Machine-learning estimates, not calculations

## tetragonal SrTiO3, Ni at an interstitial site and substitutional Te on the O site on neighbouring sites
surrogate HSE06 results
binding energy of the neutral pair: 0.25 eV

## zinc-blende GaP, Ge atom occupying a Ga site next to a Co_i interstitial
estimated HSE06 results
binding energy (positive if they attract) (between neutral defects): 0.58 eV